Estimates from a network trained on simulations for known or invented materials:

ML-r2SCAN+rVV10 run on V5Se6O4 (space group I-42m, #121) finished: predicted band-gap energy = 0.00 eV
ML-r2SCAN+rVV10 run on V5Ni7Se9O7 (space group P6mm, #183) finished: predicted band-gap energy = 0.00 eV
ML-r2SCAN+rVV10 run on ordered Ba0.8Ca0.2Se (space group R-3m, #166) finished: predicted band-gap energy = 2.18 eV
ML-r2SCAN run on MnPd2 (space group Cmcm, #63) finished: predicted band-gap energy = 0.00 eV
ML-r2SCAN run on Mo2In2O9 (space group P-3c1, #165) finished: predicted band-gap energy = 2.34 eV
ML-r2SCAN+rVV10 run on RbCu2Bi (space group Pmmn, #59) finished: predicted band-gap energy = 0.00 eV
ML-r2SCAN run on PrLu4As5O19 (space group P2_1/c, #14) (remark: 4f levels left out) finished: predicted band-gap energy = 4.42 eV
ML-r2SCAN run on Ta12ZnGa3Ni6As2 (space group R-3m) finished: predicted band-gap energy = 0.00 eV
ML-r2SCAN run on Pu2N2S (space group P-3m1) finished: predicted band-gap energy = 0.00 eV
ML-r2SCAN+rVV10 run on C10H8Cl3N2As (space group P-1, #2) finished: predicted band-gap energy = 2.43 eV
ML-r2SCAN+rVV10 run on Ca3Se5 (space group Cmcm, #63) finished: predicted band-gap energy = 0.74 eV
ML-r2SCAN run on Ni4SiP (space group P2_1/m, #11) finished: predicted band-gap energy = 0.00 eV
ML-r2SCAN run on GaV5Sb (space group P4/mmm, #123) finished: predicted band-gap energy = 0.00 eV
ML-r2SCAN run on W5FeB18 (space group P3m1) finished: predicted band-gap energy = 0.00 eV
ML-r2SCAN run on V4Cr3FeSb (space group P-3m1, #164) finished: predicted band-gap energy = 0.00 eV
ML-r2SCAN+rVV10 run on CsYHgSe3 (space group Cmcm, #63) finished: predicted band-gap energy = 1.86 eV
ML-r2SCAN run on Mg2Sn5Te8 (space group P-3m1, #164) finished: predicted band-gap energy = 0.00 eV
ML-r2SCAN run on Co6SiB2 (space group Immm, #71) finished: predicted band-gap energy = 0.00 eV
ML-r2SCAN+rVV10 run on CsEuSiS4 (space group P2_12_12_1, #19) finished: predicted band-gap energy = 0.04 eV
ML-r2SCAN run on PrAu2Ni3 (space group P6/mmm, #191) (remark: 4f levels left out) finished: predicted band-gap energy = 0.00 eV
ML-r2SCAN+rVV10 run on KHBr2 (space group I4/mcm, #140) finished: predicted band-gap energy = 5.21 eV
ML-r2SCAN run on Ga5Fe2Sn2B (space group P6/mmm) finished: predicted band-gap energy = 0.00 eV
ML-r2SCAN run on Hf12B4Te9S3 (space group Imm2) finished: predicted band-gap energy = 0.00 eV
ML-r2SCAN run on Ni4Si3 (space group Pmc21) finished: predicted band-gap energy = 0.00 eV